ML estimates for known or invented materials (not first-principles results).

We ran ML-HSE06 on Ta₀.₆₃Ge₀.₃₇O₁.₆₆N₀.₄₄ glass (remark: a learned potential made the glass) and found that its predicted E_gap (incl. tail states) is 3.55 eV. When amorphous Sb27As13Te60 is calculated with ML-r2SCAN+D3 (remark: a learned potential made the glass), the predicted E_gap (excl. tail states) is 0.93 eV.